# Neural-network predictions (not calculations)

We ran ML-r²SCAN+rVV10 on a CsCl-type SmRh(100)/tetragonal Ta4N5(001) junction and found that its minimum distance across the interface d_min is 2.1 Å. When Pnma IrGe(011) on P63/mmc WSe2(0001) is calculated with ML-r²SCAN+rVV10, the minimum distance across the interface d_min is 2.7 Å. We ran ML-r²SCAN+rVV10 on a C-type Pr2O3(110)/tetragonal TaO2(110) junction and found that its minimum distance across the interface d_min is 1.9 Å. When a bcc Li(100)/trigonal TiTe2(0001) junction is calculated with ML-r²SCAN+rVV10, the minimum distance across the interface d_min is 2.6 Å. When R-3m CuAlO2(11-20) on Fm-3m HfC(100) is calculated with ML-r²SCAN+rVV10, the minimum distance across the interface d_min is 2.0 Å. When a cubic ZnSe(110)/cubic CaO(100) junction, coincidence cell 2 is calculated with ML-r²SCAN+rVV10, the minimum distance across the interface d_min is 2.0 Å. We ran ML-r²SCAN+rVV10 on a ferroelectric orthorhombic HfO2(110)/β-KBiS2(10-14) junction, coincidence cell 2 and found that its minimum distance across the interface d_min is 2.3 Å. When a tetragonal AlGaAs2(112) [zincblende (110)]/rock-salt CdO(100) junction is calculated with ML-r²SCAN+rVV10, the minimum distance across the interface d_min is 1.8 Å. When I4/mmm Sr4P2O(101) on P21/c TaON(11-1) is calculated with ML-r²SCAN+rVV10, the minimum distance across the interface d_min is 2.3 Å. We ran ML-r²SCAN+rVV10 on a hexagonal Cr2AlC(0001)/hexagonal Ru(10-11) junction and found that its minimum distance across the interface d_min is 2.4 Å. When a TaN(11-20) [P-6m2]/cubic LaRu2(111) junction is calculated with ML-r²SCAN+rVV10, the minimum distance across the interface d_min is 2.1 Å. We ran ML-r²SCAN+rVV10 on a scheelite-type ZrGeO4(001)/tetragonal SnO2(100) junction, coincidence cell 2 and found that its minimum distance across the interface d_min is 2.0 Å. When C2/c BiVO4(010) on I-42d AgAlSe2(110), fit 2 is calculated with ML-r²SCAN+rVV10, the minimum distance across the interface d_min is 1.8 Å. We ran ML-r²SCAN+rVV10 on a tetragonal Ta3B2(100)/hexagonal MoS2(0001) junction and found that its minimum distance across the interface d_min is 2.3 Å. When a tetragonal BaMoO4(001)/trigonal SiO2(01-11) junction is calculated with ML-r²SCAN+rVV10, the minimum distance across the interface d_min is 1.7 Å. When a rutile IrO2(100)/cubic CoSi2(110) junction, coincidence cell 3 is calculated with ML-r²SCAN+rVV10, the minimum distance across the interface d_min is 1.7 Å.